Within ML-HSE06, Cr₂PdO₈ (space group C2/m, monoclinic) is found to have a high-frequency dielectric constant ε∞ of 5.30.

Within ML-HSE06, Sr3Ga2O6 (space group R-3) is found to have a high-frequency dielectric constant ε∞ of 3.11.

Within ML-r2SCAN, Na₂BO₄H₄Br (space group P4/nmm, tetragonal) is found to have a high-frequency dielectric constant ε∞ of 2.39.

Within ML-r2SCAN, tetragonal magnesium orthotitanate is found to have an electronic part of the relative permittivity at the r²SCAN level of 3.77.

V₄CrCuO₁₂ (space group C2, monoclinic) was studied in ML-HSE06, where its high-frequency dielectric constant ε∞ equals 5.55.

ZnMg₂O₄ (space group I4₁/amd, tetragonal) was studied in ML-r2SCAN, where its high-frequency dielectric constant ε∞ equals 3.72.

V₂Mg₂SrO₈ (space group P1, triclinic) was studied in ML-HSE06, where its high-frequency dielectric constant ε∞ equals 3.28.

RbSeS₄ (space group P-1, triclinic) was studied in ML-r2SCAN, where its electronic part of the relative permittivity at the r²SCAN level equals 4.36.